Machine-learning estimates, not calculations

- NdZn(100)/FeNi₃(111): ML-predicted r2SCAN+rVV10 work of separation 3.23 J/m²
- Ta₂B(001)/PrOBr(001): ML-predicted r2SCAN+rVV10 (remark: this method failed a lab check: work of separation) work of separation 0.81 J/m²
- PdS₂(001)/Sr₂TiO₄(001): ML-predicted r2SCAN+rVV10 work of separation 0.56 J/m²
- Mo₃Si(100)/Zr₂InN(101̄0): ML-predicted r2SCAN+rVV10 work of separation 2.58 J/m²
- Ni₃Se₂(112̄0)/Ta(110): ML-predicted r2SCAN+rVV10 work of separation 4.66 J/m²
- W₅Si₃(100)/hexagonal Co(101̄1): ML-predicted r2SCAN+rVV10 work of separation 3.14 J/m²
- P4/mbm V3B2(100) on P21/c La2Si2O7(001): ML-predicted r2SCAN+rVV10 (remark: this method failed a lab check: work of separation) work of separation 1.91 J/m²
- I4/mmm TaNi2(112) on Cmcm VB(010): ML-predicted r2SCAN+rVV10 work of separation 5.07 J/m²